{"formula": "Rh4Au3Zn", "sg": "Immm", "xc": "ML-r2SCAN", "daylight through a 10 nm film [%]": 20.6}
{"formula": "Ti4NiInN2", "sg": "P-6m2, no. 187", "xc": "ML-r2SCAN", "daylight through a 10 nm film [%]": 21.3}
{"formula": "Sm3NbGa3Rh5", "sg": "C2/m, no. 12", "xc": "ML-r2SCAN", "daylight through a 10 nm film [%]": 20.9}
{"formula": "AcYMn2C2", "sg": "C2/m", "xc": "ML-r2SCAN", "daylight through a 10 nm film [%]": 33.0}